Estimates, from a fitted model

Columns: ML-estimated highest zone-centre phonon frequency [cm-1]; ML-estimated volume modulus [gigapascals]; ML-estimated shear modulus [GPa]
BrO2: 900, 16.0, 11.1
monoclinic Te2Pb3O8 (C2/c, #15): 710, 75, 33.9
AlCuSi: 350, 109, 54
Pb0.37Sn0.63Te: 38, 40.9, 23.7
Ba8Sb4W3O8: 570, 54, 27.9
GdAl3Ga4O12: 810, 200, 95
Be0.12Zn0.88Se: 440, 68, 30.9
hexagonal BaZr(ReO3)3 (P-6c2, #188): 810, 136, 57
Ba3InLaO6: 580, 91, 42.1
K2Pt2: 240, 32.9, 13.6
CrAg(AsS3)2: 450, 30.0, 16.6
Pd0.92Ba0.08I2O6: 840, 28.2, 14.9
NiS1.82Se0.18: 460, 89, 54
TiFeBi0.93Nd0.07PbO6: 710, 96, 46.7
RbGeSeN: 930, 32.6, 15.7
Bi10B2Br15: 460, 18.3, 6.8
Ni2BC2: 1300, 224, 84
Cs3FeCl5: 260, 15.9, 7.3
FeMnO3: 650, 176, 70
trigonal NaTl(CN)2 (P-31c, #163): 1900, 17.8, 7.8
H8PtC2Fe2O3: 2900, 39.0, 17.0
Tb1.6Y0.4Mn2O7: 710, 206, 101
Ta4K3O16: 1000, 67, 33.6
TlHoBr4: 170, 17.2, 7.6
GaBi2SbO7: 780, 110, 50
In0.67Ga0.33P (F-43m): 350, 74, 39.1
Zr3BiRh2: 220, 133, 46.5
YbBr: 120, 29.0, 17.6
NaNK2: 370, 17.3, 6.8
orthorhombic HgSi2 (Pna2_1, #33): 450, 67, 35.4
SrGe5: 220, 56, 31.0
BiSCl0.94I0.06: 310, 29.9, 14.7